{"formula": "Ba2V2O7 (barium pyrovanadate)", "sg": "I4mm", "xc": "ML-r²SCAN", "remark": "without LO-TO splitting", "highest optical phonon frequency at Γ [cm⁻¹]": 929}
{"formula": "NbSnYO6", "sg": "P-31c", "xc": "ML-r²SCAN", "remark": "without LO-TO splitting", "highest optical phonon frequency at Γ [cm⁻¹]": 728}
{"formula": "SrCoSi2O6", "sg": "R32", "xc": "ML-r2SCAN+U", "remark": "without LO-TO splitting", "highest optical phonon frequency at Γ [cm⁻¹]": 1045}
{"formula": "CuRu2", "sg": "P63/mmc", "xc": "ML-r²SCAN", "remark": "without LO-TO splitting", "highest optical phonon frequency at Γ [cm⁻¹]": 281}
{"formula": "GaAc2SbO7", "sg": "Imma", "xc": "ML-r²SCAN", "remark": "without LO-TO splitting", "highest optical phonon frequency at Γ [cm⁻¹]": 724}
{"formula": "MoTm2O6", "sg": "Fmm2", "xc": "ML-r²SCAN", "remark": "without LO-TO splitting", "highest optical phonon frequency at Γ [cm⁻¹]": 901}
{"formula": "Ga3Y5N4", "sg": "P4/mbm", "xc": "ML-r²SCAN", "remark": "without LO-TO splitting", "highest optical phonon frequency at Γ [cm⁻¹]": 577}
{"formula": "Li2NaAs", "sg": "Cc", "xc": "ML-r2SCAN+rVV10", "remark": "without LO-TO splitting", "highest optical phonon frequency at Γ [cm⁻¹]": 418}